Estimates, from a fitted model

# ML-estimated a lattice parameter [Å]; ML-estimated bulk modulus [GPa]; ML-estimated formation enthalpy [eV per atom]
cubic manganese copper cobalt nitride (Mn$_3$Cu$_{0.32}$Co$_{0.68}$N$_{0.88}$) (Pm$\bar{3}$m) 3.862 139 -0.26
cubic CePt$_3$B$_{0.99}$Ge$_{0.01}$ (Pm$\bar{3}$m) 4.107 158 -0.9
rhombohedral lanthanum strontium tantalum oxide (La$_3$Sr$_2$Ta$_3$O$_{14}$) (R$\bar{3}$m) 4.845 118 -3.5
tetragonal calcium neodymium copper oxide (Ca$_4$Nd$_2$Cu$_2$O$_9$) (P$\bar{4}$n2) 4.670 113 -2.8
cubic potassium nickel chromium oxide (K$_2$Ni$_2$Cr$_3$O$_{12}$) (P2$_1$3) 6.91 39.8 -1.8
ZrFe0.2Ni1.8 (Fd-3m) 7.85 167 -0.42
tetragonal BaFBr$_{0.24}$I$_{0.76}$ (P4/nmm) 4.686 36.7 -3.3
cubic strontium iron fluoride (SrFeF$_6$) (Fm$\bar{3}$m) 7.29 56 -3.0
LaZnGaO4 (R-3m) 3.884 137 -2.7
tetragonal B$_2$ZnO$_4$ (I$\bar{4}$2d) 8.48 200 -2.5
tetragonal lutetium magnesium germanide (Lu$_3$Mg$_4$Ge) (I4/mcm) 8.89 55 -0.36
hexagonal MnZnW$_{2.25}$Mo$_{0.75}$O$_8$ (P6$_3$mc) 5.613 160 -2.0
tetragonal niobium cobalt germanide (Nb$_2$CoGe$_2$) (P4/mbm) 7.01 188 -0.46
cubic intermetallic TiRuIrCd (F$\bar{4}$3m) 6.78 213 -0.44
hexagonal praseodymium rhodium oxide (PrRhO) (P$\bar{6}$2m) 6.198 146 -2.0
AgBiS1.7Se0.3 (Fm-3m) 5.464 57 -0.27
tetragonal ordered Mg$_{0.5}$Zn$_{0.5}$GeAs$_2$ (I$\bar{4}$) 5.770 66 -0.27
hexagonal tantalum niobium boride (Ta$_4$Nb$_9$B) (P6$_3$/mmc) 6.048 201 -0.09
rhombohedral Sb$_2$CoCuO$_6$ (R$\bar{3}$) 6.026 136 -1.4
rhombohedral copper chromium fluoride (CuCrF$_6$) (R$\bar{3}$) 4.972 24.4 -2.3
cubic InO$_4$V$_2$ (Fd$\bar{3}$m) 8.80 156 -2.3
cubic intermetallic ScRh$_2$Lu (Fm$\bar{3}$m) 4.131 144 -1.0
tetragonal TbTeCFe (P4/nmm) 3.904 76 -0.65
cubic potassium tin lead iodide (K$_2$Sn$_{0.7}$Pb$_{0.3}$I$_6$) (Fm$\bar{3}$m) 11.54 11.8 -1.0
hexagonal erbium nickel arsenide (ErNiAs) (P$\bar{6}$2m) 5.820 111 -1.1
HoInNi (P-62m) 7.40 91 -0.55
tetragonal rubidium lithium thallium bromide (Rb$_2$LiTlBr$_6$) (I4/mmm) 9.15 14.4 -1.4
cubic KH$_{0.89}$Br$_{0.11}$ (Fm$\bar{3}$m) 7.03 15.7 -0.56
hexagonal Dy$_5$Sb$_3$H (P6$_3$/mcm) 8.36 76 -1.1
rhombohedral intermetallic Ce$_{0.8}$Sm$_{0.2}$ (R$\bar{3}$m) 5.253 24.5 -0.07
cubic nickel platinum oxide (NiPtO) (P2$_1$3) 4.064 218 -0.65
SmSn2Ni2 (I4/mmm, no. 139) 4.335 96 -0.57